Machine-learning estimates, not calculations

Formula; Space group; System; Functional; Remark; Result
MgO; Fm-3m; P on O's site next to S on O's site; surrogate HSE06; shallow levels aren't counted; thermodynamic +3/+1 level above the valence band 1.36 eV
4H-SiC; -; O on C's site next to interstitial Li; ML-predicted HSE06; shallow levels aren't counted; transition level above valence band (+1/0) 3.07 eV
2H-MoS2; -; Ni_Mo-H_i complex; estimated HSE06; shallow levels aren't counted; ε(-1/-2) − E_V 1.13 eV
C; Fd-3m; F_i-Fe_i complex; estimated HSE06; shallow levels aren't counted; 0/-1 level relative to the VBM 4.8 eV
quartz-type GeO2; -; nearest-neighbor pair of a P_O substitution and Al replacing a Ge atom; surrogate HSE06; shallow levels aren't counted; 0/-1 level relative to the VBM 3.81 eV
zinc-blende CdTe; -; Ag_Cd-Ge_Cd complex; ML-HSE06; shallow levels aren't counted; (+1/-1) level measured from the valence band maximum 1.13 eV
wurtzite AlN; P63mc; Sc at a site normally held by Al and one Li atom in an interstitial position side by side; ML-predicted HSE06; shallow levels aren't counted; location of ε(+1/-1) above the valence band edge 5.18 eV
α-quartz SiO2; -; extra K atom between lattice sites in the first coordination shell of Cu substituting for Si; ML-HSE06; shallow levels aren't counted; transition level above valence band (0/-1) 2.57 eV